## Ag2ZnSiS4 [I-42m], (103) surface
ML-r2SCAN results
E_surf: 0.47 J/m^2

## Ga₂PdSr [Cmcm], (010) facet
ML-r2SCAN results
E_surf: 0.74 J/m^2

## ZnDyCsTe₃ [Cmcm], (011) facet
ML-r²SCAN+rVV10 results
E_surf: 0.41 J/m^2

## Co₂LaGdO₆ [Pmc2₁], (001) facet
ML-r2SCAN results
E_surf: 1.61 J/m^2

## Nb₄GaN₃ [P6₃/mmc], (101̄0) facet
ML-PBEsol results
E_surf: 2.10 J/m^2

## AlInAuNa₃P₃ [C222₁], (111) facet
ML-r2SCAN results
E_surf: 0.55 J/m^2

## CaCu2Sb [Fm-3m], (100) surface
ML-r2SCAN results
E_surf: 0.49 J/m^2

## I₃B [P1̄], (102) facet
ML-r²SCAN+rVV10 results
E_surf: 0.13 J/m^2

## Mg₂Ti [I4₁/amd], (114) facet
ML-r2SCAN results
E_surf: 1.15 J/m^2

## Y2Ir3B6 [Cmmm], (221) surface
ML-r2SCAN results
E_surf: 1.99 J/m^2

## RhOs₂ [I4/mmm], (102) facet
ML-r2SCAN results
E_surf: 3.14 J/m^2

## Zn₂Ti₄N [P4₂/mmc], (001) facet
ML-r2SCAN results
E_surf: 2.06 J/m^2